Learned estimates of DFT results for known or invented materials (not calculations):

ML-r2SCAN+rVV10 with HSE06 band edges run on Cr (110)/ML WS2 contact (remark: this method failed a lab check) finished: electron barrier = 0.83 eV
ML-HSE06 with spin-orbit coupling where it matters, over all directions run on Al3Ba2Bi3Ce2O15 [P6_3/mmc] finished: mean electron effective mass = 24.2 electron masses
ML-r2SCAN meta-GGA run on B2BiCd4LiO10 [Pnma], (110) surface finished: ionization potential = 5.96 eV
ML-r2SCAN meta-GGA run on ZrSnO3 [R3m], (11-20) surface finished: ionization potential = 5.18 eV
ML-r2SCAN meta-GGA run on Pt2Si/InP (110) Schottky contact finished: interface energy = 0.75 J/m²
ML-r2SCAN+rVV10 with HSE06 band edges run on film of Ta (110) on fluorite-structured PbF2 (111) finished: electron barrier = 2.26 eV
ML-HSE06 + SOC run on Al0.875Ga0.125As0.9375Sb0.0625–Al0.4375In0.5625As heterointerface on GaSb(001) (remark: this method failed a lab check) finished: hole barrier from the first layer into the second = 0.05 eV
ML-r2SCAN meta-GGA run on AuCu/AlSb (110) Schottky contact finished: interface energy = 0.43 J/m²
ML-r2SCAN with HSE06 band edges run on Pb2(SO4)F2 [C2/c], I on O's site (remark: further charges may be stable) finished: transition level above valence band (+1/0) = 2.45 eV
ML-r2SCAN meta-GGA run on Ag2GeO2Se [Cmc2_1], (110) surface, from the bulk band edges finished: ionization potential = 5.86 eV
ML-r2SCAN+rVV10 run on amorphous GeSiSeS (atomic ratio Ge:Si:Se:S = 29:20:15:36) (remark: a learned potential made the glass) finished: Young's modulus = 25.2 GPa
ML-HSE06 hybrid DFT run on Na10Mn4O9 [P-1] finished: estimated band gap = 2.09 eV
ML-r2SCAN meta-GGA run on TiN on ZnSe(001) finished: interface energy = 1.28 J/m²
ML-r2SCAN meta-GGA run on N10Sc3ThY6 [P-31m] finished: bulk modulus = 174 GPa
an ML model of a dielectric-dependent hybrid + SOC run on BiLuO3–YInO3 heterointerface on Ba0.5Ca0.5ZrO3(001) (remark: this method failed a lab check) finished: electron barrier from the first layer into the second = 0.25 eV
ML-r2SCAN+rVV10 with HSE06 band edges run on δ-ZnCl2 (010) on half-Heusler NbFeSb (110), lattice match 2 finished: valence offset (film less substrate) = -3.39 eV